ML estimates for known or invented materials (not simulated directly)

ML-r2SCAN+rVV10 with HSE06 band edges run on Al(110) [Fm-3m]/NbFeSb(110) [F-43m] contact (remark: this method failed a lab check) finished: electron injection barrier = 0.46 eV
ML-r2SCAN+rVV10 with HSE06 band edges run on HoS(100) [Fm-3m]/ZnSe(110) [F-43m] contact (remark: this method failed a lab check; 4f levels left out) finished: electron injection barrier = 0.50 eV
ML-r2SCAN+rVV10 with HSE06 band edges run on TaN(10-10) [P-6m2]/Sc2Te3(001) [Fddd] contact (remark: this method failed a lab check) finished: electron injection barrier = 0.63 eV
ML-r2SCAN+rVV10 with HSE06 band edges run on LaH2(110) [Fm-3m]/ZnF2(100) [P4_2/mnm] contact (remark: this method failed a lab check) finished: electron injection barrier = 0.30 eV
ML-r2SCAN+rVV10 with HSE06 band edges run on Co(0001) [P6_3/mmc]/BeTe(100) [F-43m] contact (remark: this method failed a lab check) finished: electron injection barrier = 1.85 eV
ML-r2SCAN+rVV10 with HSE06 band edges run on TaIr3(110) [Pm-3m]/YFeO3(110) [Pnma] contact (remark: this method failed a lab check) finished: electron injection barrier = 1.17 eV
ML-r2SCAN+rVV10 with HSE06 band edges run on P21/m Nb2Se3(10-1) on Fm-3m BaF2(111) (remark: this method failed a lab check) finished: electron injection barrier = 3.51 eV
ML-r2SCAN+rVV10 with HSE06 band edges run on FeNi(100) [P4/mmm]/ZrO2(110) [Fm-3m] contact (remark: this method failed a lab check) finished: electron injection barrier = 1.25 eV
ML-r2SCAN+rVV10 with HSE06 band edges run on LaB6(111) [Pm-3m]/KI(100) [Fm-3m] contact (remark: this method failed a lab check) finished: electron injection barrier = 2.00 eV
ML-r2SCAN+rVV10 with HSE06 band edges run on C2/m CuAl(10-1) on F-43m GaP(110) (remark: this method failed a lab check) finished: electron injection barrier = 1.26 eV
ML-r2SCAN+rVV10 with HSE06 band edges run on Ni(111) [Fm-3m]/GaP(110) [F-43m] contact (remark: this method failed a lab check) finished: electron injection barrier = 1.10 eV
ML-r2SCAN+rVV10 with HSE06 band edges run on LiPd(10-11) [P-6m2]/BaMgF4(010) [Cmc2_1] contact (remark: this method failed a lab check) finished: electron injection barrier = 1.95 eV
ML-r2SCAN+rVV10 with HSE06 band edges run on MoC(11-20) [P-6m2]/RuGa2(001) [Fddd] contact, coincidence cell 2 (remark: this method failed a lab check) finished: electron injection barrier = 0.71 eV
ML-r2SCAN+rVV10 with HSE06 band edges run on Pm-3m YPt3(111) on I41/amd YPO4(110) (remark: this method failed a lab check) finished: electron injection barrier = 3.30 eV
ML-r2SCAN+rVV10 with HSE06 band edges run on Fm-3m Co2MnSi(110) on I-42d AgGaS2(101) (remark: this method failed a lab check) finished: electron injection barrier = 0.80 eV
ML-r2SCAN+rVV10 with HSE06 band edges run on NdMg2(110) [Fd-3m]/YInO3(11-20) [P6_3cm] contact (remark: this method failed a lab check; 4f levels left out) finished: electron injection barrier = -0.02 eV
ML-r2SCAN+rVV10 with HSE06 band edges run on HfSi(110) [Pnma]/B6P(0001) [R-3m] contact, coincidence cell 3 (remark: this method failed a lab check) finished: electron injection barrier = 1.10 eV
ML-r2SCAN+rVV10 with HSE06 band edges run on HfB2(0001) [P6/mmm]/AgCd2GaS4(110) [Pmn2_1] contact (remark: this method failed a lab check) finished: electron injection barrier = 0.21 eV
ML-r2SCAN+rVV10 with HSE06 band edges run on FeCo(110) [Pm-3m]/La2O3(0001) [P-3m1] contact (remark: this method failed a lab check) finished: electron injection barrier = 1.82 eV
ML-r2SCAN+rVV10 with HSE06 band edges run on NiAl(110) [Pm-3m]/MoSe2(0001) [P6_3/mmc] contact (remark: this method failed a lab check) finished: electron injection barrier = 0.55 eV
ML-r2SCAN+rVV10 with HSE06 band edges run on V6C5(10-12) [P3_112]/HgCdTe2(100) [P-4m2] [zincblende (110)] contact (remark: this method failed a lab check) finished: electron injection barrier = -0.39 eV
ML-r2SCAN+rVV10 with HSE06 band edges run on Fm-3m NdSe(100) on C2/m As2Te3(100) (remark: this method failed a lab check; 4f levels left out) finished: electron injection barrier = 0.08 eV
ML-r2SCAN+rVV10 with HSE06 band edges run on I-43d Cu15Si4(110) on C2/c CaAl4O7(11-1) (remark: this method failed a lab check) finished: electron injection barrier = 2.41 eV
ML-r2SCAN+rVV10 with HSE06 band edges run on P-6m2 MoC(10-10) on R3m InSe(0001) (remark: this method failed a lab check) finished: electron injection barrier = 0.58 eV